Machine-learning estimates, not calculations

Crystal & Space group & System & Theory & Result \\
\hline
BN & F-43m & Be in place of one B atom next to a Na interstitial & estimated HSE06 & charge-neutral pair binding energy 6.83 eV \\
monoclinic HfO2 & - & single H interstitial as a nearest neighbour of a single P atom replacing Hf & ML-estimated HSE06 & binding energy for all-neutral constituents 3.48 eV \\
β-silicon nitride & No. 176 & pair made of a substitutional C impurity at the N site and the vanadium interstitial & ML-HSE06 & binding energy (positive if they attract) (C_N(-1) + vanadium_i(+1) → C_N–vanadium_i(0)) 1.5 eV \\
diamond cubic Si & Fd-3m & C on Si's site next to interstitial vanadium (V, which isn't a vacancy) & surrogate DFT-HSE06 & binding energy (positive if they attract) (C_Si(0) + vanadium_i(+2) → C_Si–vanadium_i(+2)) -0.03 eV \\
wurtzite GaN & P63mc & hydrogen atom at an interstitial site beside an As_Ga substitution & ML-estimated HSE06 & complex binding energy, As_Ga(0) + H_i(+1) → As_Ga–H_i(+1) 1.49 eV \\
β-Ga2O3 & - & complex of an Al atom occupying a Ga site and Sr substituting for Ga & ML-estimated HSE06 & binding energy (attraction positive) for Al_Ga(0) + Sr_Ga(-1) → Al_Ga–Sr_Ga(-1) 0.06 eV \\
alpha-quartz SiO2 & P3221 & Nb on Si's site next to P on Si's site & surrogate HSE06 & complex binding energy, Nb_Si(0) + P_Si(+1) → Nb_Si–P_Si(+1) 0.5 eV \\
α-Al2O3 & - & Cd_Al-K_Al pair & surrogate HSE06 & binding energy (positive if they attract) (Cd_Al(-1) + K_Al(0) → Cd_Al–K_Al(-1)) 0.55 eV \\
crystalline InGaZnO4, with Ga and Zn ordered in rows & - & 1NN complex of Si on the Zn sublattice with Al at a site normally held by In & ML-estimated HSE06 & binding energy (positive if they attract) (Al_In(0) + Si_Zn(+2) → Al_In–Si_Zn(+2)) 0.04 eV \\
bixbyite In2O3 & - & nearest-neighbour configuration of the Y_In substitutional defect and a single Ca atom replacing In & surrogate HSE06 & neutral complex dissociation energy 0.09 eV \\
HfSiO4 & I41/amd & silicon atom occupying a hafnium site paired with tungsten in place of one silicon atom & estimated HSE06 & binding energy evaluated at mid-gap 0.76 eV \\
zinc-blende CdTe & F-43m & phosphorus in place of one cadmium atom beside iodine at a tellurium site & estimated HSE06 & energy lowering upon pairing, I_Te(+1) + P_Cd(+1) → I_Te–P_Cd(+2) 0.04 eV \\